Machine-learning estimates, not calculations

Pnnm RuSb₂(110) with a Cmcm CrB(010) overlayer; ML-estimated r²SCAN+rVV10 (remark: this method failed a lab check: work of separation); ideal work of separation (W_sep) 2.7 J m-2